Learned estimates of DFT results for real and hypothetical materials (not simulated directly).

Calculations on the (001) ZrO(NO2)2 surface (P21/m, No. 11) with ML-r2SCAN+rVV10 yield an ionization energy of 7.57 eV.
With ML-r2SCAN, we obtain for the (100) Ba3CuSb2O9 surface (Cmc21, No. 36) an ionization energy of 5.03 eV.
With ML-r2SCAN, we obtain for the (100) surface of YSiBr5 (P21/m) an ionization energy of 6.21 eV.
With ML-r2SCAN, we obtain for the (001) Ba2SrO(O2)2 surface (I4/mmm, No. 139) an ionization energy of 4.02 eV.